Learned estimates of DFT results (not first-principles results):

compound	space group	case	theory	VBM depth below vacuum [eV]
LaOS	Cmce	(010) surface, from the bulk band edges	ML-HSE	5.86
triclinic ThTiO4(-111) slab	#2	from the bulk band edges	ML-HSE	7.80
Ba2NBr	R-3m	(11-23) surface, from the bulk band edges	ML-r²SCAN	2.60
monoclinic NaTa3O8(001) slab	#14	from the bulk band edges	ML-r²SCAN	8.82